Estimated by a model fitted to DFT

estimated r2SCAN+rVV10 run on orthorhombic Li2PdO2(001) with a β-Co(111) overlayer (remark: this method failed a lab check: work of separation) finished: work of separation W_sep = 1 J m-2
estimated r2SCAN+rVV10 run on Im-3m Ta(100) on Fm-3m Mg2Sn(110) (remark: this method failed a lab check: work of separation) finished: work of separation W_sep = 2.1 J m-2